Y2Te4SO14 (space group P-1) by ML-r²SCAN shifted to the HSE06 gap -> direct absorption at 589 nm 0.0 per μm
RbCsSbF5 (space group Cmcm) by ML-r²SCAN shifted to the HSE06 gap -> direct absorption at 589 nm 0.0 per μm
RbCuTe2 (space group P21/c) by ML-r²SCAN+rVV10 shifted to the HSE06 gap -> direct absorption at 589 nm 34.4 per μm
Cu2SeO3 (space group P21/c) by ML-r²SCAN shifted to the HSE06 gap -> direct absorption at 589 nm 0.1 per μm
Na3IrSe4 (space group Cmmm) by ML-r²SCAN shifted to the HSE06 gap -> direct absorption at 589 nm 27.1 per μm
Sr3WS6 (space group R-3) by ML-r²SCAN shifted to the HSE06 gap -> direct absorption at 589 nm 9.0 per μm
LiAlVF6 (space group P-31c) by ML-r²SCAN+U shifted to the HSE06 gap -> direct absorption at 589 nm 0.0 per μm
MnAl2I2Cl6 (space group C2/m) by ML-r²SCAN+U+rVV10 shifted to the HSE06 gap -> direct absorption at 589 nm 0.0 per μm
CaCu(CO3)F2 (space group Pbcm) by ML-r²SCAN shifted to the HSE06 gap -> direct absorption at 589 nm 0.0 per μm
ScAl3Cr2MoRhO12 (space group P-1) by ML-r²SCAN+U shifted to the HSE06 gap -> direct absorption at 589 nm 0.1 per μm
YTaO4 (space group P2/c) by ML-r²SCAN shifted to the HSE06 gap -> direct absorption at 589 nm 0.0 per μm
NOF (space group P212121) by ML-r²SCAN+rVV10 shifted to the HSE06 gap -> direct absorption at 589 nm 0.0 per μm